Surrogate-model predictions

crystal	space group	case	functional	result
aluminium nitride (AlN)	-	Ti-Fe pair (TiAl–FeAl)	ML-predicted DFT-HSE06	pairing energy (positive = bound) for Fe(Al)[−] + Ti(Al)[0] ⇌ (Fe(Al)-Ti(Al))[−] 0.35 eV
germanium (Ge)	-	pair made of vanadium in an interstitial position and F in an interstitial position	ML-estimated DFT-HSE06	pairing energy (positive = bound) for EF at the CBM 0.68 eV
cubic yttrium sesquioxide	Ia-3, cubic	Be-Sc pair (Be(i)–Sc(Y))	surrogate DFT-HSE06	pairing energy (positive = bound) for neutral defects 0.25 eV
cubic boron monoarsenide	F-43m, cubic	Cu-C pair (Cu(i)–C(As))	ML-predicted DFT-HSE06	pairing energy (positive = bound) for C(As)[−] + Cu(i)[+] ⇌ (C(As)-Cu(i))[0] 1.04 eV
elemental silicon (Si)	-	O-C pair (OSi–CSi)	ML-predicted DFT-HSE06	pairing energy (positive = bound) for EF at the VBM 0.76 eV
α-quartz silicon(IV) oxide	P3221, trigonal	vacancy-C pair (VSi–CO)	surrogate DFT-HSE06	pairing energy (positive = bound) for EF at the VBM 10.2 eV
sapphire (aluminum(III) oxide)	-	Cl-Na pair (Cl(i)–Na(Al))	estimated DFT-HSE06	pairing energy (positive = bound) for EF at the VBM 0.61 eV
β-Si3N4	P63/m	Ge on Si's site next to S on N's site	ML-predicted DFT-HSE06	pairing energy (positive = bound) for Ge(Si)[0] + S(N)[−] ⇌ (Ge(Si)-S(N))[−] 2.02 eV
ordered Hf0.5Zr0.5O2	Pc, monoclinic	W-Na pair (WHf–NaZr), an ordered alloy	ML-estimated DFT-HSE06	pairing energy (positive = bound) for EF at the CBM -1.28 eV
monoclinic zirconium(IV) oxide	P21/c, monoclinic	W-Sc pair (WZr–ScZr)	ML-predicted DFT-HSE06	pairing energy (positive = bound) for Sc(Zr)[−] + W(Zr)[2+] ⇌ (Sc(Zr)-W(Zr))[+] 0.55 eV
4H-carborundum	P63mc, hexagonal	O-Cu pair (O(i)–Cu(i))	estimated DFT-HSE06	pairing energy (positive = bound) for EF at midgap 0.85 eV
monoclinic HfO2	P21/c	B on Hf's site next to interstitial Cu	ML-DFT-HSE06	pairing energy (positive = bound) for EF at the CBM 1.4 eV
β-gallium sesquioxide	C2/m, monoclinic	Cl-F pair (Cl(i)–F(O))	ML-DFT-HSE06	pairing energy (positive = bound) for EF at midgap -0.19 eV
bixbyite diindium trioxide	Ia-3, cubic	Ni-Si pair (Ni(i)–Si(In))	ML-DFT-HSE06	pairing energy (positive = bound) for Si(In)[+] + Ni(i)[2+] ⇌ (Si(In)-Ni(i))[3+] -0.03 eV
cubic Sc2O3	Ia-3	F on O's site next to Li on Sc's site	surrogate DFT-HSE06	pairing energy (positive = bound) for F(O)[+] + Li(Sc)[2−] ⇌ (F(O)-Li(Sc))[−] 1.03 eV
cubic diamond (carbon)	-	Cr-Si pair (Cr(i)–Si(C))	ML-predicted DFT-HSE06	pairing energy (positive = bound) for Si(C)[0] + Cr(i)[+] ⇌ (Si(C)-Cr(i))[+] 0.35 eV
indium gallium zinc oxide (InGaZnO4)	P2/m, monoclinic	Hf-B pair (HfIn–BGa), an ordered alloy	estimated DFT-HSE06	pairing energy (positive = bound) for B(Ga)[0] + Hf(In)[+] ⇌ (B(Ga)-Hf(In))[+] 0.11 eV
gallium mononitride (GaN)	-	Re-Cd pair (ReGa–CdGa)	ML-DFT-HSE06	pairing energy (positive = bound) for EF at midgap 1.11 eV
boron nitride (BN)	F-43m, cubic	Re-P pair (ReB–PB)	surrogate DFT-HSE06	pairing energy (positive = bound) for P(B)[2+] + Re(B)[0] ⇌ (P(B)-Re(B))[2+] 0.52 eV
zinc monoxide (ZnO)	-	H-Mn pair (H(i)–Mn(Zn))	surrogate DFT-HSE06	pairing energy (positive = bound) for Mn(Zn)[0] + H(i)[+] ⇌ (Mn(Zn)-H(i))[+] 0.2 eV
zinc telluride (ZnTe)	-	Na-Al pair (NaZn–AlZn)	surrogate DFT-HSE06	pairing energy (positive = bound) for EF at the VBM 0.39 eV
magnesium monoxide (MgO)	-	vacancy-Ge pair (VO–GeMg)	surrogate DFT-HSE06	pairing energy (positive = bound) for Ge(Mg)[2−] + V(O)[0] ⇌ (Ge(Mg)-V(O))[2−] 2.05 eV
2H-tungsten(IV) selenide	P63/mmc, hexagonal	F-Be pair (F(i)–Be(W))	ML-estimated DFT-HSE06	pairing energy (positive = bound) for Be(W)[0] + F(i)[−] ⇌ (Be(W)-F(i))[−] 0.65 eV
rutile tin(IV) oxide	-	S-P pair (SO–PSn)	ML-DFT-HSE06	pairing energy (positive = bound) for neutral defects 0.56 eV